Estimates only: a machine-learned model predicted what each named method would give, and no value below is a calculation or measurement. Some random noise has been added.

With the surrogate HSE06 functional, the complex binding energy for neutral defects (isolated defects minus complex) for molybdenum in an interstitial position adjacent to palladium in an interstitial position in α-germanium works out to 1.0 eV.
Based on surrogate HSE06, the binding energy (positive if they attract) (between neutral defects) for the Na–Hf complex (Na(Si)–Hf(i)) in diamond cubic Si is estimated at 3.1 eV.
For the total neutral-cluster binding energy of a vacancy with two Te and one Se on neighbouring lattice sites in diamond cubic Si (Fd-3m), surrogate HSE06 yields about 8.2 eV.
We report the surrogate HSE06 binding energy (positive if they attract) (between neutral defects) for a defect pair of substitutional Sr and an interstitial B atom in Si as 3.3 eV.
